Estimates, from a fitted model

In the case of K2CuAs, the room-temperature ML-estimated band gap is 1.52 eV.
The ML-estimated forbidden gap of CaY₀.₃La₁.₇S₄ at room temperature is 2.59 eV.
> what's the room-temperature ML-estimated fundamental band gap of Pb₂GaSbS₅?
1.83 eV
The ML-estimated band gap of Ge₀.₉₄Ni₀.₀₆S has a value of 2.04 electron volts.
yeah Sr2V2ZnO8 has an ML-estimated fundamental gap of 3.8 eV
IIRC the ML-estimated band gap of Ag2As4O11 (C2/m) is around 2.80 eV.
Update: Zn3P1.84As0.16S8 (P21/c) ML-estimated band gap is 2.97 eV.
Moreover, Mg₃LaP₃ has an ML-estimated band gap of 1.62 electron volts.
Chapter 3 focuses on ZrSrS₂.₃₇O₀.₆₃, with an ML-estimated band gap of 2.4 eV.
Recall that the ML-estimated band gap of Cu0.55Ga0.56Ge0.44S2 is 3.03 eV.
yeah Ga₀.₆₈In₀.₃₂As₀.₂₇Sb₀.₇₃ has an ML-estimated forbidden gap of 0.55 eV
Bear in mind that SrNiGa₂O₅ has an ML-estimated band-gap energy of 3.15 eV.